Surrogate-model predictions

crystal & space group & case & method & remark & ε(-2/-3) referenced to the valence band edge [eV] \\
\hline
monoclinic HfO2 & P21/c & nearest-neighbor pair of tungsten on the hafnium site and a tungsten atom occupying a hafnium site & estimated HSE06 & shallow levels aren't counted & 5.51 \\